Estimates, from a fitted model

# ML-estimated Vickers hardness H_V [HV]; ML-estimated melting point [kelvin]; ML-estimated Young modulus [gigapascals]; ML-estimated formation enthalpy [eV/atom]; ML-estimated bulk modulus B [GPa]
Sr<sub>3</sub>La<sub>2</sub>O<sub>5</sub>H<sub>2</sub> | 443 1800 110 -2.7 76
CsLa2Cl7 | 91 1100 33.3 -2.7 27.8
Yb<sub>2</sub>Ti<sub>2</sub>S<sub>7</sub> | 340 1500 88 -1.8 75
PdCr<sub>2</sub>S<sub>4</sub> | 444 1300 101 -0.77 81
Rb<sub>4</sub>PbS<sub>3</sub> | 63 970 19.3 -1.1 17.0
Hf<sub>5</sub>Si<sub>3</sub> | 1223 2800 238 -0.8 146
La<sub>0.09</sub>Ho<sub>2.91</sub>NbO<sub>7</sub> | 903 2300 197 -3.7 139
Mn<sub>7</sub>Au | 497 1500 165 -0.06 101